Values estimated by a neural network (not simulated directly):

crystal	symmetry	theory	ionization potential (IP) [eV]
(001)-oriented Br2Ca2O2 surface	C2/m	ML-DFT-r2SCAN	7.46